Estimates, from a fitted model

# ML-estimated band gap [eV]; ML-estimated linear thermal expansion coefficient [10⁻⁶/K]
Rb0.85Cu0.15CoS2 (C2/c) is 0.74 21
SrCuO0.02S0.98F (P4/nmm) is 3.1 17
Cd₀.₇₆Hg₀.₂₄Te is 0.77 4.6
La₂Co₂S₂O₃ is 1.5 12
RbSnSb is 0.50 22
Cr1.99Cl0.01O3 is 3.3 7.5
TlHgSbS3 is 1.9 19
Yb₁.₈₈Sm₀.₁₂Te₄O₁₁ is 3.0 12